A fitted model's guesses.

We ran ML-r²SCAN shifted to the HSE06 gap+SOC on rhombohedral NaTl2Al3F12 (R-3m, no. 166) and found that its ordinary-ray index of refraction at a wavelength of 589 nm is 1.56.

When tetragonal Cr5HfN6 (P4/mbm, no. 127) is calculated with ML-r2SCAN, the reflectivity at 450 nm is 35.5 %.

When C8H5CrNO3 (P21/c) is calculated with ML-r2SCAN, the phonon band centre is 982 cm^-1.

When Ca4ZrSn (P4/mmm) is calculated with ML-r2SCAN, the rms electron group velocity at E_F is 3.05 ×10⁵ m/s.